GaN/Ti0.7Sr0.3O1.24N0.31 interface by ML-r2SCAN with hybrid band edges (remark: a learned potential made the glass; this method failed a lab check) -> conduction band offset (CBO, Ti0.7Sr0.3O1.24N0.31 relative to GaN) 0.98 eV
amorphous Y0.6Si0.4O1.7 on monolayer WS2 by ML-r2SCAN with hybrid band edges (remark: a learned potential made the glass; this method failed a lab check) -> conduction band offset (CBO, Y0.6Si0.4O1.7 relative to WS2) 2.74 eV
1L-MoSe2/Ta0.7Er0.3O2.2 interface by ML-r2SCAN with hybrid band edges (remark: a learned potential made the glass; this method failed a lab check; 4f levels left out) -> conduction band offset (CBO, Ta0.7Er0.3O2.2 relative to MoSe2) 1.21 eV
amorphous AlLuO3 on GaN by ML-r2SCAN with hybrid band edges (remark: a learned potential made the glass; this method failed a lab check) -> conduction band offset (CBO, AlLuO3 relative to GaN) 1.92 eV
amorphous La0.9Al0.1O1.5 on 4H-SiC by ML-r2SCAN with hybrid band edges (remark: a learned potential made the glass; this method failed a lab check) -> conduction band offset (CBO, La0.9Al0.1O1.5 relative to 4H-SiC) 0.33 eV
1L-WS2/Be0.9Ge0.1O1.1 interface by ML-r2SCAN with hybrid band edges (remark: a learned potential made the glass; this method failed a lab check) -> conduction band offset (CBO, Be0.9Ge0.1O1.1 relative to WS2) 2.70 eV
4H-SiC/Tm0.6Zr0.4O1.7 interface by ML-r2SCAN with hybrid band edges (remark: a learned potential made the glass; this method failed a lab check; 4f levels left out) -> conduction band offset (CBO, Tm0.6Zr0.4O1.7 relative to 4H-SiC) 0.32 eV
Ge7Sn/Pr0.7Hf0.3ON0.43 interface by ML-r2SCAN with hybrid band edges (remark: a learned potential made the glass; this method failed a lab check; 4f levels left out) -> conduction band offset (CBO, Pr0.7Hf0.3O1N0.43 relative to Ge7Sn) 2.33 eV